Calculated results with some random noise added

Task: estimate the approximate DFT-HSE06 result for a pair made of substitutional F on the O site and a missing Hf atom (F<sub>O</sub>–v<sub>Hf</sub>) in ZrHfO<sub>4</sub> in #7 (long-range-ordered alloy) (remark: F_O–v_Hf can rearrange into a lower defect; v_Hf can rearrange into a lower defect).
Answer: binding energy (positive if they attract) (Fermi level at mid-gap) 1.31 eV